At the ML-r2SCAN meta-GGA level, the InZr2SiN5 (1 0 0) surface (space group P2_1/m) shows an E_surf of 1.27 J/m².